Estimated by a model fitted to DFT

[ML-estimated r²SCAN+rVV10] TaAs₂(20-1) grown on LaN(100) (remark: this method failed a lab check: work of separation): W_sep = 1.28 J m-2
[ML-estimated r²SCAN+rVV10] I4/m Hf5Te4(100) on P42/n Zr3Ge(100): W_sep = 1.69 J m-2
[ML-estimated r²SCAN+rVV10] I4/mmm Ba2PbO4(110) on R-3 CaPdF6(01-12): W_sep = 1.02 J m-2
[ML-estimated r²SCAN+rVV10] Na₂HgO₂(110) grown on RbPrSe₂(10-14): W_sep = 0.58 J m-2